Estimated by a model fitted to DFT

Calculations on B on C's site next to interstitial Be in 4H-SiC [P63mc] with ML-estimated hybrid DFT (HSE06) yield an Eb (Fermi level at the conduction band minimum, isolated defects minus complex) of 0.4 eV.